formula; space group; case; theory; remark; result
monoclinic BaBiAlSe4; P21/m, #11; fluorine incorporated on the selenium sublattice, growth conditions most conducive to defect formation; ML-r2SCAN+rVV10 with HSE06 band edges; further charges may be stable; formation energy ΔE_f with the Fermi level at the center of the bandgap 0.66 eV
orthorhombic Hg2ZnS3; Cmc21, #36; -; ML-DFT (r2SCAN); -; ΔH_f -0.48 eV/atom
junction between β-Ga2O3 and β-Al0.75In0.5Ga0.75O3, strained to β-In0.5Ga1.5O3 (010); -; -; an ML model of a dielectric-dependent hybrid + SOC; this method failed a lab check; valence band offset (β-Ga2O3 relative to β-Al0.75In0.5Ga0.75O3) 0.04 eV
amorphous Zr0.9La0.1O1.95 on 4H-SiC; -; -; ML-r2SCAN with hybrid band edges; "a learned potential made the glass; this method failed a lab check"; conduction band offset (Zr0.9La0.1O1.95 relative to 4H-SiC) 0.30 eV
tetragonal CaPdZnGe2; I-4m2, #119; palladium diffusion via vacancies, path: the easiest; ML-r2SCAN on a learned potential's paths; -; barrier height for migration 1.64 eV
rhombohedral La3N4H3; R3m, #160; nitrogen vacancy; ML-hybrid DFT (HSE06); further charges may be stable; transition level ε(+1/0) measured from the VBM 2.23 eV
monoclinic Ho(CH3ON)2(HCO2)3; C2, #5; -; ML-DFT (r2SCAN); without LO-TO splitting; maximum zone-center phonon frequency (no LO-TO splitting) 3538 1/cm
triclinic C18H21N; P-1, #2; neutral nitrogen vacancy, N-rich regime; ML-DFT (PBEsol); -; defect formation energy 2.15 eV
(110)-oriented orthorhombic Ti6Pd5Pt surface; Cmmm, #65; -; ML-DFT (r2SCAN); -; electron work function 3.94 eV
CaSrF4; I41/amd; -; ML-r2SCAN, quasi-harmonic to first order; -; r2SCAN-calculated average linear thermal expansivity at T = 300 K 18.6 10⁻⁶/K
Y3Al3CrInSe12; C2/c; -; ML-DFT (r2SCAN); -; K_0 56 GPa
(001)-oriented triclinic TiTa3Cr6 surface; P-1, #2; -; ML-RPBE; -; RPBE adsorption energy of CO -2.61 eV